Formula & Space group & Case & Functional & Remark & Result \\
\hline
PdB & I41/amd & (112) surface & ML-RPBE & - & RPBE ΔE$_{ads}$(*H) -0.3 eV \\
InSe (0001) [P-6m2] covered by NbSb$_{2}$ (10-1) [C2/m] & - & - & ML-r2SCAN+rVV10 & this method failed a lab check & work of interfacial separation 0.2 J/m² \\